Neural-network predictions

* Ag5Ca9Ga2Pd2 (P4/nmm): ML-r²SCAN shear modulus μ 19.8 GPa